{"compound": "Tm4Ti6Ge5B12Au6", "space_group": "Cmmm, no. 65", "method": "ML-r²SCAN", "stiffness matrix element C12 [GPa]": 91}
{"compound": "HgAl2Zr3Te3", "space_group": "F-43m, no. 216", "method": "ML-r²SCAN", "stiffness matrix element C12 [GPa]": 55}